Predictions of a model fitted to DFT for materials that may not exist

[ML-DFT-r2SCAN] CsLuO2 [I-42d] (remark: without LO-TO splitting): top optical phonon = 648 cm-1
[ML-r²SCAN+rVV10 with HSE06 band edges] As2Te3 [C2/m], Si_As center (remark: further charges may be stable): transition level above valence band (0/-1) = 0.45 eV
[ML-DFT-r2SCAN] GdLa2Ga [Pmma]: estimated band gap = 0.00 eV
[ML-DFT-r2SCAN] LiYCu2P2 [P-3m1]: phonon-limited resistivity at 300 K = 37.1 μΩ cm
[ML-DFT-r2SCAN] Ba3N2 [P6_3/mmc]: shear modulus = 9.8 GPa
[ML-DFT-r2SCAN] CeY6Mg3Ga6Rh [P6/mmm]: estimated band gap = 0.00 eV
[ML-DFT-r2SCAN] BaTa2Si4O14 [Pc] (remark: without LO-TO splitting): top optical phonon = 1171 cm-1
[ML-DFT-r2SCAN] Er2RuZn3 [R-3m], (01-12) surface: work function = 3.42 eV
[ML-DD-RSH-CAM with spin-orbit coupling] Cr3Ga3NiSn2O12 [Pnma]: estimated band gap = 3.53 eV
[ML-DFT-r2SCAN] a-W35Mo31B24Co10 (remark: a learned potential made the glass): formation energy = 0.12 eV/atom
[ML-r²SCAN+rVV10] AuS2O6F2 [P3m1]: bulk modulus = 20.5 GPa
[ML-RPBE] Sr2InSn [P2_1/m], (1 0 -1) slab: adsorption energy of H by RPBE = -0.05 eV